Formula	Space group	Theory	Shear modulus [GPa]
SrRuRhP₂	I4̄m2	ML-DFT-r2SCAN	53
Li2LuCu2S4	P-3m1	ML-r2SCAN+D4	28.5
Rb₃NaPu₂Se₆	C2/m	ML-r2SCAN+rVV10	17.2
HgThNi₂Sb₂	P3̄m1	ML-DFT-r2SCAN	25.7
Ti₂SbO₄	P1̄	ML-r2SCAN+U	37.0
CaPt₆CuB₂	P6/mmm	ML-DFT-r2SCAN	62
La₈Cu₂B₈RuCl₁₆	C2/m	ML-r2SCAN+rVV10	16.8
CuC10N4H4Po4Cl2	P-1	ML-r2SCAN+rVV10	14.6